formula & symmetry & system & method & remark & result \\
\hline
Cu2TmY & Fm-3m & - & ML-r2SCAN & - & resistivity at 300 K 20 μΩ cm \\
Al5C3N & P63/mmc & interstitial Ag & an ML model of the study of a defect (r²SCAN, against HSE06's band edges, with one trapped carrier's self-interaction removed) & further charges may be stable & defect's formation energy in mid-gap, under the growth that favours it 5.1 eV \\